A fitted model's guesses for possibly hypothetical materials (not simulated directly)

Task: estimate the ML-r2SCAN+rVV10 with HSE06 band edges result for I4/mmm In(001) on I41/a SrMoO4(001) (remark: this method failed a lab check).
Answer: n-type Schottky barrier 0.68 eV

Q: What does ML-r2SCAN+rVV10 with HSE06 band edges give for cubic Cu(100) on a trigonal Ge<sub>2</sub>Sb<sub>2</sub>Te<sub>5</sub>(0001) substrate (remark: this method failed a lab check)?
A: The n-type Schottky barrier is -0.03 eV.

Q: What does ML-r2SCAN+rVV10 with HSE06 band edges give for hexagonal YGa<sub>2</sub>(10-11) on a rhombohedral Sb<sub>2</sub>Te<sub>3</sub>(0001) substrate (remark: this method failed a lab check)?
A: The n-type Schottky barrier is -0.26 eV.

Q: What does ML-r2SCAN+rVV10 with HSE06 band edges give for cubic ScPt<sub>3</sub>(100) on a cubic SrS(100) substrate (remark: this method failed a lab check)?
A: The n-type Schottky barrier is 1.04 eV.

Q: What does ML-r2SCAN+rVV10 with HSE06 band edges give for hexagonal Pt<sub>2</sub>Si<sub>3</sub>(0001) on an orthorhombic K<sub>2</sub>PtS<sub>2</sub>(001) substrate (remark: this method failed a lab check)?
A: The n-type Schottky barrier is 1.39 eV.

Task: estimate the ML-r2SCAN+rVV10 with HSE06 band edges result for P63/mmc Hf(0001) on F-43m CdTe(110) (remark: this method failed a lab check).
Answer: n-type Schottky barrier -0.13 eV

Task: estimate the ML-r2SCAN+rVV10 with HSE06 band edges result for cubic CoSi<sub>2</sub>(111) on a tetragonal ZnF<sub>2</sub>(100) substrate, coincidence cell 2 (remark: this method failed a lab check).
Answer: n-type Schottky barrier 1.28 eV

Q: What does ML-r2SCAN+rVV10 with HSE06 band edges give for hexagonal Sr(10-11) on a hexagonal BN(0001) substrate (remark: this method failed a lab check)?
A: The n-type Schottky barrier is 0.71 eV.

Task: estimate the ML-r2SCAN+rVV10 with HSE06 band edges result for tetragonal Ti<sub>5</sub>Si<sub>4</sub>(101) on a hexagonal BN(0001) substrate (remark: this method failed a lab check).
Answer: n-type Schottky barrier 2.50 eV

Task: estimate the ML-r2SCAN+rVV10 with HSE06 band edges result for Fm-3m Ag(100) on Cmcm InI(010) (remark: this method failed a lab check).
Answer: n-type Schottky barrier 0.57 eV

Q: What does ML-r2SCAN+rVV10 with HSE06 band edges give for cubic Al(110) on a cubic LiF(100) substrate (remark: this method failed a lab check)?
A: The n-type Schottky barrier is 4.71 eV.

Task: estimate the ML-r2SCAN+rVV10 with HSE06 band edges result for cubic Co<sub>2</sub>FeAl(100) on a cubic CaF<sub>2</sub>(110) substrate, coincidence cell 2 (remark: this method failed a lab check).
Answer: n-type Schottky barrier 2.85 eV

Task: estimate the ML-r2SCAN+rVV10 with HSE06 band edges result for I4/mcm CuAl2(101) on P-3m1 MgBr2(0001) (remark: this method failed a lab check).
Answer: n-type Schottky barrier 1.82 eV

Task: estimate the ML-r2SCAN+rVV10 with HSE06 band edges result for cubic Au(111) on a rhombohedral Ge<sub>4</sub>As<sub>2</sub>Te<sub>7</sub>(0001) substrate (remark: this method failed a lab check).
Answer: n-type Schottky barrier 0.12 eV

Task: estimate the ML-r2SCAN+rVV10 with HSE06 band edges result for trigonal Ni<sub>2</sub>In<sub>3</sub>(10-10) on a cubic GeTe(100) substrate (remark: this method failed a lab check).
Answer: n-type Schottky barrier 0.40 eV

Q: What does ML-r2SCAN+rVV10 with HSE06 band edges give for orthorhombic BaPd(010) on a cubic MgS(100) substrate (remark: this method failed a lab check)?
A: The n-type Schottky barrier is 0.65 eV.

Q: What does ML-r2SCAN+rVV10 with HSE06 band edges give for hexagonal Dy(10-11) on a cubic Ba<sub>2</sub>MgWO<sub>6</sub>(100) substrate (remark: this method failed a lab check; 4f levels left out)?
A: The n-type Schottky barrier is 0.24 eV.

Task: estimate the ML-r2SCAN+rVV10 with HSE06 band edges result for cubic Au(100) on a rhombohedral B<sub>6</sub>As(10-11) substrate (remark: this method failed a lab check).
Answer: n-type Schottky barrier 1.81 eV

Q: What does ML-r2SCAN+rVV10 with HSE06 band edges give for I-4 Ni3P(100) on I4/mmm Ba3In2O6(001) (remark: this method failed a lab check)?
A: The n-type Schottky barrier is -0.18 eV.

Task: estimate the ML-r2SCAN+rVV10 with HSE06 band edges result for R-3m PdCoO2(01-15) on Im-3 IrAs3(110) (remark: this method failed a lab check).
Answer: n-type Schottky barrier 1.01 eV

Q: What does ML-r2SCAN+rVV10 with HSE06 band edges give for tetragonal TiAlN<sub>2</sub>(001) [rock salt (100)] on a tetragonal BaSrTi<sub>2</sub>O<sub>6</sub>(110) [perovskite (100)] substrate (remark: this method failed a lab check)?
A: The n-type Schottky barrier is 0.14 eV.

Task: estimate the ML-r2SCAN+rVV10 with HSE06 band edges result for tetragonal Ba<sub>2</sub>Nb<sub>5</sub>O<sub>9</sub>(001) on a rhombohedral GaF<sub>3</sub>(01-12) substrate (remark: this method failed a lab check).
Answer: n-type Schottky barrier 0.70 eV

Q: What does ML-r2SCAN+rVV10 with HSE06 band edges give for tetragonal Mo<sub>2</sub>N(101) on a cubic SrF<sub>2</sub>(111) substrate (remark: this method failed a lab check)?
A: The n-type Schottky barrier is 2.12 eV.

Task: estimate the ML-r2SCAN+rVV10 with HSE06 band edges result for tetragonal Mo<sub>2</sub>N(101) on a tetragonal SrHCl(001) substrate (remark: this method failed a lab check).
Answer: n-type Schottky barrier 1.26 eV

Task: estimate the ML-r2SCAN+rVV10 with HSE06 band edges result for orthorhombic TiSi(210) on a cubic SrO(100) substrate (remark: this method failed a lab check).
Answer: n-type Schottky barrier 1.25 eV

Task: estimate the ML-r2SCAN+rVV10 with HSE06 band edges result for orthorhombic Y<sub>3</sub>Ge<sub>4</sub>(001) on a cubic CaO(100) substrate (remark: this method failed a lab check).
Answer: n-type Schottky barrier 1.49 eV

Q: What does ML-r2SCAN+rVV10 with HSE06 band edges give for hexagonal NbSe<sub>2</sub>(0001) on a cubic Mg<sub>2</sub>GeO<sub>4</sub>(110) substrate (remark: this method failed a lab check)?
A: The n-type Schottky barrier is 2.23 eV.

Q: What does ML-r2SCAN+rVV10 with HSE06 band edges give for hexagonal NbB<sub>2</sub>(11-20) on a cubic K<sub>2</sub>Te(110) substrate, coincidence cell 2 (remark: this method failed a lab check)?
A: The n-type Schottky barrier is 0.84 eV.

Task: estimate the ML-r2SCAN+rVV10 with HSE06 band edges result for cubic HoMg(111) on a rhombohedral La<sub>4</sub>Ti<sub>3</sub>O<sub>12</sub>(0001) substrate (remark: this method failed a lab check; 4f levels left out).
Answer: n-type Schottky barrier 0.38 eV

Task: estimate the ML-r2SCAN+rVV10 with HSE06 band edges result for tetragonal MnIr(110) on a SiO<sub>2</sub>(110) (I-42d) substrate, coincidence cell 4 (remark: this method failed a lab check).
Answer: n-type Schottky barrier 3.58 eV

Task: estimate the ML-r2SCAN+rVV10 with HSE06 band edges result for tetragonal Y<sub>2</sub>BiO<sub>2</sub>(103) on an orthorhombic SrGd<sub>2</sub>O<sub>4</sub>(100) substrate (remark: this method failed a lab check; 4f levels left out).
Answer: n-type Schottky barrier 1.98 eV

Task: estimate the ML-r2SCAN+rVV10 with HSE06 band edges result for cubic Nb(110) on a rhombohedral GeTe(11-20) substrate (remark: this method failed a lab check).
Answer: n-type Schottky barrier 0.47 eV